SrSc4N5 (space group I4/m), (001) surface by ML-DFT (PBEsol) → work function φ 3.80 eV
Mg3W on a-ZrO2 by ML-r2SCAN meta-GGA (remark: a learned potential made the glass) → unrelaxed work of adhesion 2.07 J/m²
rhombohedral Ba4Nb4Cd4SO21 (space group R-3m, No. 166) by ML-r2SCAN meta-GGA → shear modulus 49 GPa
cubic Pd3Al (space group Pm-3m, No. 221), interchange of one Pd atom and one Al atom, charge: 0 by ML-r2SCAN meta-GGA → E_f (close antisite pair) 1.11 eV
monoclinic Gd2SrTa2O9 (space group Cc, No. 9) by ML-HSE06 hybrid DFT → predicted band gap Eg 5.00 eV
fcc Ag, dilute Ga impurity by ML-r2SCAN meta-GGA → enthalpy of dissolution of the solute from its elemental form -0.03 eV
matlockite-type BiOCl (001)/TiN (001) interface by ML-r2SCAN+rVV10 with HSE06 band edges → n-type barrier height -0.43 eV
Y2MgO2Te2 (space group R-3m) by ML-r2SCAN+rVV10 → compression modulus 77 GPa
Pt2Ga3 deposited on CdTe (001) by ML-r2SCAN meta-GGA → interfacial energy per unit area (γ_int) 0.74 J/m²
TaAlAs (space group P4/nmm), (001) surface by an ML model of the study of adsorption in HSE06 (starting from r2SCAN's structures) → adsorption energy E_ads of H at the HSE06 level -0.32 eV
tetragonal ZnGa2O4 (space group I-4, No. 82), interchange of one Ga atom and one Zn atom, charge: 0 by ML-r2SCAN+rVV10 → E_f (close antisite pair) 0.78 eV
orthorhombic Cs2MnTiS4 (space group Fddd, No. 70) by ML-r2SCAN+rVV10 → electron effective mass m* 3.3 m_e
Zr2Zn (space group I4/mmm), (110) surface by ML-r2SCAN meta-GGA → surface energy γ 1.72 J/m²
monoclinic SrSc2Ge2O8 (space group P2_1/c, No. 14), V_Sc, in the growth regime where the defect forms most readily by ML-r2SCAN with HSE06 band edges (remark: further charges may be stable) → formation energy with the Fermi level at midgap 3.56 eV
orthorhombic PaSbO5 (space group Pmma, No. 51), interchange of one O atom and one Pa atom, charge: 0 by ML-r2SCAN meta-GGA → E_f (close antisite pair) 10.63 eV
cubic TiRu (110) on cubic ScPdSb (110), coincidence cell 2 by ML-r2SCAN+rVV10 (remark: this method failed a lab check) → work of interfacial separation 3.24 J/m²
Ta3Tl2Zn6Hg6Bi3 (space group Immm) by ML-r2SCAN meta-GGA → ΔEf 0.06 eV per atom
LuPb on a-Al2O3 by ML-r2SCAN meta-GGA (remark: a learned potential made the glass; this method failed a lab check) → eWF 3.44 eV
tetragonal FeRu8 (space group I4/mmm, No. 139), (110) face by ML-r2SCAN meta-GGA → work function φ 4.78 eV
Mo3Sn on a-Al2O3 by ML-r2SCAN meta-GGA (remark: a learned potential made the glass) → unrelaxed work of adhesion 0.70 J/m²
monoclinic Sr6Cu2As7 (space group C2/m, No. 12), (201) face by ML-r2SCAN meta-GGA → work function φ 3.32 eV
monoclinic Ba2CaTeO6 (space group P2_1/c, No. 14) by ML-HSE06 hybrid DFT → predicted band gap Eg 5.38 eV
monoclinic Cu2CdSiSeS3 (space group Cm, No. 8), Li_Cd by ML-DD-RSH-CAM (remark: further charges may be stable) → charge-state transition level (0/−1) referenced to the VBM 0.32 eV
bcc Mo, dilute Ga impurity by ML-r2SCAN meta-GGA → enthalpy of dissolution of the solute from its elemental form -0.22 eV
amorphous Pr0.9Y0.1O1.5 on GaN by ML-r2SCAN with hybrid band edges (remark: a learned potential made the glass; this method failed a lab check; 4f levels left out) → conduction band offset Ec(insulator) − Ec(semiconductor) 1.39 eV
orthorhombic SrMgIn2O5 (space group Pbam, No. 55), (111) face by an ML model of the study of adsorption in HSE06+D4 (starting from r2SCAN's structures) → H2O adsorption energy (HSE06+D4) -1.23 eV
CaY2Si6Ni4Sn (space group P63mc) by ML-r2SCAN meta-GGA → ΔEf -0.67 eV per atom
cubic IrPS (space group P2_13, No. 198), F_S, in the growth regime where the defect forms most readily by ML-r2SCAN with HSE06 band edges (remark: further charges may be stable) → formation energy with the Fermi level at midgap 1.89 eV
orthorhombic Si4Ge6N6O9 (space group Immm, No. 71) by ML-HSE06 hybrid DFT → predicted band gap Eg 3.59 eV
orthorhombic CuAlSeTe (space group I2_12_12_1, No. 24), V_Se by ML-HSE06 hybrid DFT (remark: further charges may be stable) → charge-state transition level (0/−1) referenced to the VBM 1.30 eV
Ba2PtIn6 (space group P-3m1) by ML-r2SCAN meta-GGA → shear modulus 18.4 GPa
ScAl3 deposited on 6H-SiC (000-1) by ML-r2SCAN with HSE06 band edges (remark: this method failed a lab check) → n-type barrier height 1.94 eV